Estimates from a network trained on simulations for materials that may not exist (not calculations).

Q: What does ML-DFT-r2SCAN give for non-crystalline Si$_{0.64}$Hf$_{0.32}$Al$_{0.04}$O$_{1.98}$ (remark: a learned potential made the glass)?
A: The total dielectric constant (electronic + ionic) is 6.8.

Task: estimate the ML-DFT-r2SCAN result for non-crystalline Ge$_{0.4}$As$_{0.11}$Te$_{0.49}$ (remark: a learned potential made the glass).
Answer: total dielectric constant (electronic + ionic) 27

Q: What does ML-DFT-r2SCAN give for non-crystalline Ge$_{0.06}$As$_{0.11}$Sb$_{0.12}$Te$_{0.71}$ (remark: a learned potential made the glass)?
A: The total dielectric constant (electronic + ionic) is 36.

Task: estimate the ML-DFT-r2SCAN result for non-crystalline Hf$_{0.37}$La$_{0.37}$Zr$_{0.15}$Ti$_{0.11}$O$_{1.81}$ (remark: a learned potential made the glass).
Answer: total dielectric constant (electronic + ionic) 23

Task: estimate the ML-DFT-r2SCAN result for amorphous As15Ge27S58 (remark: a learned potential made the glass).
Answer: total dielectric constant (electronic + ionic) 8

Task: estimate the ML-DFT-r2SCAN result for non-crystalline GaInO$_x$ (Ga:In = 52:48) (remark: a learned potential made the glass).
Answer: total dielectric constant (electronic + ionic) 14

Q: What does ML-DFT-r2SCAN give for non-crystalline Sn$_{0.13}$Ge$_{0.42}$Si$_{0.45}$ (remark: a learned potential made the glass)?
A: The total dielectric constant (electronic + ionic) is 22.

Task: estimate the ML-DFT-r2SCAN result for non-crystalline B$_{0.5}$Mg$_{0.26}$Hf$_{0.19}$Si$_{0.05}$O$_{1.49}$ (remark: a learned potential made the glass).
Answer: total dielectric constant (electronic + ionic) 8

Q: What does ML-DFT-r2SCAN give for non-crystalline silicon aluminum magnesium boron oxynitride (Al/(Si+Al+Mg+B) = 0.15, Mg/(Si+Al+Mg+B) = 0.13, B/(Si+Al+Mg+B) = 0.11, N/(N+O) = 0.2) (remark: a learned potential made the glass)?
A: The total dielectric constant (electronic + ionic) is 5.9.

Task: estimate the ML-DFT-r2SCAN result for non-crystalline Si$_{0.65}$La$_{0.26}$Ti$_{0.09}$O$_{1.87}$ (remark: a learned potential made the glass).
Answer: total dielectric constant (electronic + ionic) 10

Task: estimate the ML-DFT-r2SCAN result for non-crystalline Na$_{0.13}$Si$_{0.2}$Te$_{0.67}$ (remark: a learned potential made the glass).
Answer: total dielectric constant (electronic + ionic) 16

Task: estimate the ML-DFT-r2SCAN result for non-crystalline Ti$_{0.81}$Lu$_{0.19}$O$_{1.91}$ (remark: a learned potential made the glass).
Answer: total dielectric constant (electronic + ionic) 27

Task: estimate the ML-DFT-r2SCAN result for HfO$_{2}$-TiO$_{2}$-La$_{2}$O$_{3}$ glass (molar ratio 83.2:11.6:5.3) (remark: a learned potential made the glass).
Answer: total dielectric constant (electronic + ionic) 21

Task: estimate the ML-DFT-r2SCAN result for non-crystalline Al$_{0.71}$La$_{0.17}$Si$_{0.12}$O$_{1.56}$ (remark: a learned potential made the glass).
Answer: total dielectric constant (electronic + ionic) 11

Q: What does ML-DFT-r2SCAN give for non-crystalline Al$_{0.34}$La$_{0.29}$Si$_{0.23}$Mg$_{0.14}$O$_{1.54}$ (remark: a learned potential made the glass)?
A: The total dielectric constant (electronic + ionic) is 12.

Q: What does ML-DFT-r2SCAN give for non-crystalline silicon-carbon-hydrogen (39 at.% Si, 37 at.% C and 24 at.% H, density 2.086 g/cm³) (remark: a learned potential made the glass)?
A: The total dielectric constant (electronic + ionic) is 8.

Q: What does ML-DFT-r2SCAN give for non-crystalline Ca$_{0.94}$Sr$_{0.06}$O (remark: a learned potential made the glass)?
A: The total dielectric constant (electronic + ionic) is 14.

Q: What does ML-DFT-r2SCAN give for non-crystalline Mg$_{0.73}$Lu$_{0.27}$O$_{1.13}$ (remark: a learned potential made the glass)?
A: The total dielectric constant (electronic + ionic) is 12.

Q: What does ML-DFT-r2SCAN give for non-crystalline B$_{0.28}$P$_{0.38}$S$_{0.34}$ (remark: a learned potential made the glass)?
A: The total dielectric constant (electronic + ionic) is 9.

Q: What does ML-DFT-r2SCAN give for amorphous C68Nb23La9 oxide (remark: a learned potential made the glass)?
A: The total dielectric constant (electronic + ionic) is 10.

Q: What does ML-DFT-r2SCAN give for amorphous Zn82Zr18 oxide (remark: a learned potential made the glass)?
A: The total dielectric constant (electronic + ionic) is 15.

Task: estimate the ML-DFT-r2SCAN result for amorphous Hf62Sr29Mg9 oxide (remark: a learned potential made the glass).
Answer: total dielectric constant (electronic + ionic) 16

Task: estimate the ML-DFT-r2SCAN result for amorphous As19Ge5Se76 (remark: a learned potential made the glass).
Answer: total dielectric constant (electronic + ionic) 9

Task: estimate the ML-DFT-r2SCAN result for non-crystalline Cu$_{0.53}$N$_{0.3}$H$_{0.17}$ (density 3.210 g/cm³) (remark: a learned potential made the glass).
Answer: total dielectric constant (electronic + ionic) 15